Au3RhB2 (Pm)
functional: ML-r2SCAN
v_F,rms: 7.38 ×10⁵ m/s

PbF4 (001) deposited on ZnAl2Te4 (100)
functional: ML-r2SCAN+rVV10
interface dipole barrier: 2.45 eV